To the reader: each result here is what a machine-learned model estimates the named functional would give, not a calculation or measurement. Some random noise has been added.

Result for Mn at an interstitial site at the Sc/Ge(001) interface (remark: an idealized interface), surrogate r2SCAN level, segregation energy (final minus initial energy as the dopant leaves the semiconductor interior for the best interface site): -2.18 eV.
Density functional theory with surrogate HSE06 puts the neutral binding energy (referenced to the two isolated neutral defects, positive if pairing is favoured) for the Br_Ge substitutional defect and O at an interstitial site side by side in SiGe at 2.26 eV.
Surrogate r2SCAN+rVV10 predicts the separation energy per unit area (after relaxation, impurity kept on the side that minimizes the energy) for Cd(0001) on B-ended Mo2B(001) (CuAl2 structure) with C at 0.87 monolayer coverage trapped beneath the film (remark: this method has passed no lab check, and failed one on pairs that react) to be 0.89 J/m².
According to surrogate r2SCAN, the separation energy per unit area (after relaxation, impurity kept on the side that minimizes the energy) for Au(111) deposited over O at 11.2 atoms per nm² on TiN(110) (rock salt structure) (remark: not checked against measurements) equals 0.1 J/m2.
The predicted interfacial segregation energy (energy at the preferred interface site, taking the semiconductor interior as zero) for an interface between Tl and Si(001) containing N at a site normally held by Si (remark: an idealized interface), using surrogate r2SCAN, is -1.7 eV.
For reference, the surrogate r2SCAN+rVV10 relaxed work of separation (impurity left on the energetically preferred surface) for Os(0001)/TiSi2(010) (C54 structure) with B at a dose of 1.4e15 cm^-2 between film and substrate (remark: this method has passed no lab check, and failed one on pairs that react) is about 4.17 J/m2.
Our surrogate r2SCAN estimate of the film-substrate work of separation (including relaxation, with the impurity remaining on the surface where it is more stable) for RuAl(110) deposited over S at an areal density of 7.4 nm^-2 on orthorhombic perovskite-type SrHfO3(001) (remark: not checked against measurements) is 0.3 J/m².
Surrogate HSE06 neutral-state binding energy for the nearest-neighbour pair of Li at a site normally held by Al and a single Sb atom replacing Al in α-Al2O3: 7.51 eV.
With the surrogate r2SCAN functional, the bulk-to-interface transfer energy (dopant energy at the best interface site minus that in the semiconductor) for interstitial H placed at the Hf5Ge3-on-Si(111) interface (remark: an idealized interface) works out to -1.4 eV.
